These notes report only estimates from a machine-learned model of what the named methods would give, not calculations or measurements. Some random noise has been added.

Next is Ag(111)/FeB-structured HfSi(111) with carbon at 1/3 monolayer coverage between film and substrate (remark: this method has passed no lab check, and failed one on pairs that react), where surrogate r²SCAN+rVV10 puts the film-substrate work of separation (including relaxation, with the impurity remaining on the surface where it is more stable) at 1.9 J m-2.
For the In-Ti pair (In_Al–Ti_i) in zinc-blende aluminium arsenide, the binding energy (positive if they attract) (between neutral defects) at the surrogate HSE06 level of theory is 0.7 eV.
The surrogate HSE06 data give the incremental interstitial binding energy for diamond-cubic Ge (Fd-3m) containing a single chromium interstitial attached to the Zn4V complex (remark: all defects neutral) as about 2.1 eV.
Using surrogate r²SCAN+rVV10, we find that the film-substrate work of separation (including relaxation, with the impurity remaining on the surface where it is more stable) for a film of Co(0001) on zircon-structured ScPO<sub>4</sub>(100) with chlorine at an areal density of 6.6 nm^-2 at the interface (remark: this method failed a lab check: a work of adhesion's change between two substrates) is about 0.4 J m-2.
We report the surrogate HSE06 E_bind for neutral pair from neutral constituents (positive if bound) for a defect pair of a substitutional Sb atom and the vanadium interstitial in Ge as 0.4 eV.
As for the Co–Bi complex (Co_{i}–Bi_{Si}) in Si2N2O (Cmc2_1, no. 36), the binding energy (positive if they attract) (between neutral defects) with surrogate HSE06 comes out at about 2.4 eV.
As for substitutional beryllium on the Ge site at the junction of WGe<sub>2</sub> and Ge(111) (remark: an idealized interface), the minimum segregation energy (interface minus semiconductor interior, at the most favourable site) with surrogate r2SCAN comes out at about -0.95 eV.
The relaxed film-substrate work of separation for NiAl(110) on N-ended TaN(11-21) (ε-TaN type) with 2.9 sulfur atoms per square nanometre between them (remark: this method has passed no lab check, and failed one on pairs that react), according to surrogate r²SCAN+rVV10, is 1.5 J m-2.
